Machine-learning estimates for materials that may not exist (not first-principles results):

When monoclinic CsCrP2O7(10-2) surface (No. 14) (from the bulk band edges) is calculated with ML-r2SCAN+U, the ionization potential is 6.4 eV. When monoclinic K2Co(CO3)2·4H2O(001) surface (No. 14) (from the bulk band edges) is calculated with ML-DFT-HSE06, the ionization potential is 6.1 eV. When triclinic C3H7O8Yb(1-21) surface (No. 2) (from the bulk band edges) is calculated with ML-r2SCAN+rVV10, the ionization potential is 7.0 eV. When triclinic VCuW2O8(101) surface (No. 2) (from the bulk band edges) is calculated with ML-DFT-r2SCAN, the ionization potential is 5.6 eV. We ran ML-r2SCAN+U on orthorhombic ScCrO4(111) surface (No. 63) (from the bulk band edges) and found that its ionization potential is 6.1 eV. When tetragonal LaZnPO(100) surface (No. 129) (from the bulk band edges) is calculated with ML-DFT-r2SCAN, the ionization potential is 3.9 eV. We ran ML-DFT-r2SCAN on the (11-20) surface of CsAlSbH (R3m) (from the bulk band edges) and found that its ionization potential is 4.0 eV. We ran ML-r2SCAN+U on rhombohedral ordered In0.5Al0.5F3(11-20) surface (No. 148) (from the bulk band edges) and found that its ionization potential is 11.5 eV. We ran ML-DFT-r2SCAN on the (11-1) surface of HgCdTe2 (C2/m) (from the bulk band edges) and found that its ionization potential is 5.2 eV. We ran ML-DFT-HSE06 on orthorhombic MnTi2GeO6(101) surface (No. 54) (from the bulk band edges) and found that its ionization potential is 5.7 eV. We ran ML-r2SCAN+rVV10 on monoclinic Tl2Te5(10-1) surface (No. 12) (from the bulk band edges) and found that its ionization potential is 4.6 eV. We ran ML-DFT-HSE06 on monoclinic PdPtF6(102) surface (No. 14) (from the bulk band edges) and found that its ionization potential is 9.3 eV. When the (11-2) surface of Mo2Rh2WO12 (C2/m) (from the bulk band edges) is calculated with ML-DFT-r2SCAN, the ionization potential is 6.7 eV. We ran ML-DFT-r2SCAN on the (120) surface of Ca3LuO4F (Pnma) (from the bulk band edges) and found that its ionization potential is 4.4 eV. When the (301) surface of Mg4P2O (I4/mmm) (from the bulk band edges) is calculated with ML-r2SCAN+rVV10, the ionization potential is 4.0 eV. We ran ML-DFT-HSE06 on monoclinic BaSn(SbO4)2(100) surface (No. 12) (from the bulk band edges) and found that its ionization potential is 9.1 eV. We ran ML-DFT-HSE06 on tetragonal Rb2GaF5(101) surface (No. 123) (from the bulk band edges) and found that its ionization potential is 8.8 eV. When tetragonal Pr2Mg2GeO7(101) surface (No. 113) (from the bulk band edges) is calculated with ML-DFT-HSE06 (remark: 4f levels left out), the ionization potential is 6.8 eV. We ran ML-DFT-HSE06 on hexagonal H2SiCO(11-21) surface (No. 189) (from the bulk band edges) and found that its ionization potential is 7.1 eV. We ran ML-r2SCAN+rVV10 on tetragonal Na2ZnPbSe4(321) surface (No. 121) (from the bulk band edges) and found that its ionization potential is 5.3 eV. When the (110) surface of orthorhombic MoO3 (molybdenum trioxide) (No. 46) (from the bulk band edges) is calculated with ML-DFT-HSE06, the ionization potential is 9.2 eV. We ran ML-DFT-HSE06 on the (0001) surface of TlErO2 (R-3m) (from the bulk band edges) (remark: 4f levels left out) and found that its ionization potential is 4.7 eV. When the (10-10) surface of RbTl8BiPd3Br6Cl18 (R3) (from the bulk band edges) is calculated with ML-DFT-HSE06, the ionization potential is 7.1 eV. We ran ML-r2SCAN+U on monoclinic NbVNi2Mo2O13(010) surface (No. 9) (from the bulk band edges) and found that its ionization potential is 8.0 eV. We ran ML-DFT-r2SCAN on orthorhombic YOsH5(130) surface (No. 63) (from the bulk band edges) and found that its ionization potential is 4.8 eV. When tetragonal Nb2RuPdSn2(001) surface (No. 122) (from the bulk band edges) is calculated with ML-DFT-HSE06, the ionization potential is 4.6 eV. We ran ML-DFT-HSE06 on hexagonal MnV2O7(10-10) surface (No. 187) (from the bulk band edges) and found that its ionization potential is 9.7 eV. We ran ML-DFT-HSE06 on monoclinic BaPrAgO3(001) surface (No. 11) (from the bulk band edges) (remark: 4f levels left out) and found that its ionization potential is 4.8 eV. We ran ML-DFT-HSE06 on the (110) surface of cubic Na2TiF6 (sodium hexafluorotitanate) (No. 225) (from the bulk band edges) and found that its ionization potential is 10.9 eV. We ran ML-r2SCAN+U on monoclinic MgTiF5(11-2) surface (No. 15) (from the bulk band edges) and found that its ionization potential is 6.2 eV. We ran ML-DFT-HSE06 on tetragonal MgSrCd2Se4(001) surface (No. 121) (from the bulk band edges) and found that its ionization potential is 6.2 eV. We ran ML-DFT-HSE06 on the (001) surface of Cs2(OH)Cl (P21/m) (from the bulk band edges) and found that its ionization potential is 5.6 eV.